Estimated by a model fitted to DFT

{"compound": "I4/mmm Gd2BiO2(103) on R32 Ni3S2(01-12)", "method": "ML-predicted r²SCAN+rVV10", "interfacial work of separation [J/m^2]": 1.74}
{"compound": "hexagonal Sr(10-11)/fcc Co(110)", "method": "ML-predicted r²SCAN+rVV10", "interfacial work of separation [J/m^2]": 2.13}
{"compound": "P63/m Nb3S4(10-10) on P6422 TaSi2(10-10)", "method": "ML-predicted r²SCAN+rVV10", "interfacial work of separation [J/m^2]": 2.64}
{"compound": "tetragonal Ti5Si4(001)/cubic Mo3Ga(110)", "method": "ML-predicted r²SCAN+rVV10", "interfacial work of separation [J/m^2]": 4.72}
{"compound": "Pm-3m YPd3(110) on I-4 Zr3Te(110)", "method": "ML-predicted r²SCAN+rVV10", "interfacial work of separation [J/m^2]": 4.49}
{"compound": "P63/mmc Ti(10-10) on I4/mcm Pt3Ge(211)", "method": "ML-predicted r²SCAN+rVV10", "interfacial work of separation [J/m^2]": 5.74}
{"compound": "413 MAX phase AlTi4N3(0001)/tetragonal Sr4P2O(001)", "method": "ML-predicted r²SCAN+rVV10", "remark": "this method failed a lab check: work of separation", "interfacial work of separation [J/m^2]": 1.39}
{"compound": "cubic Nb3Sn(110)/post-perovskite CaPtO3(110)", "method": "ML-predicted r²SCAN+rVV10", "remark": "this method failed a lab check: work of separation", "interfacial work of separation [J/m^2]": 5.12}
{"compound": "Rh(001) on SrO(110) (rock salt structure)", "method": "ML-predicted r²SCAN+rVV10", "remark": "this method failed a lab check: a work of adhesion's change between two substrates", "interfacial work of separation [J/m^2]": 1.72}
{"compound": "MoSi2-type TaNi2(112)/tetragonal ZnGeP2(110)", "method": "ML-predicted r²SCAN+rVV10", "remark": "this method failed a lab check: work of separation", "interfacial work of separation [J/m^2]": 3.2}
{"compound": "Co(0001) on a Sr-terminated SrZrO3(101) (orthorhombic perovskite structure) substrate", "method": "ML-predicted r²SCAN+rVV10", "remark": "this method failed a lab check: a work of adhesion's change between two substrates", "interfacial work of separation [J/m^2]": 1.38}
{"compound": "P63/mmc Mg(10-10) on I41/amd Sn(101)", "method": "ML-predicted r²SCAN+rVV10", "interfacial work of separation [J/m^2]": 1.33}